Output of a DFT surrogate for materials that may not exist (not calculations).

[ML-r²SCAN+U] CaCrB3O7 in Cmme, at 300 K: monoisotopic lattice thermal conductivity = 9.7 W/(m K)
[ML-r²SCAN+rVV10] CsNdTe2 in P63/mmc: direction-averaged phonon thermal conductivity of the isotopically pure crystal at 300 K from the Boltzmann transport equation with r2SCAN = 1.96 W/(m K)